According to ML-HSE06 + SOC, the interface of In0.3125Al0.6875As0.5P0.5 with AlxGa1−xAs (x = 0.8125) (substrate: GaAs(001)) (remark: this method failed a lab check) has a valence-band edge of In0.3125Al0.6875As0.5P0.5 above that of Al0.8125Ga0.1875As of -0.10 eV. According to ML-HSE06 + SOC, the interface of In0.5625Al0.4375As0.875P0.125 with Al0.75Ga0.25As0.9375Sb0.0625 (substrate: InP(001)) (remark: this method failed a lab check) has a valence-band edge of In0.5625Al0.4375As0.875P0.125 above that of Al0.75Ga0.25As0.9375Sb0.0625 of -0.12 eV.